# Predictions of a model fitted to DFT for known or invented materials (not simulated directly)

When β-(Al0.125Ga0.875)2O3/β-Al0.25In0.5Ga1.25O3 on a (010) β-Al1.5Ga0.5O3 substrate is calculated with an ML model of a dielectric-dependent hybrid with spin–orbit coupling (remark: this method failed a lab check), the Ec(β-Al0.25In0.5Ga1.25O3) - Ec(β-Al0.25Ga1.75O3) is -0.7 eV.
We ran an ML model of a dielectric-dependent hybrid with spin–orbit coupling on LaGaO3/CaSnO3 on a (001) BiInO3 substrate (remark: this method failed a lab check) and found that its Ec(CaSnO3) - Ec(LaGaO3) is -1.5 eV.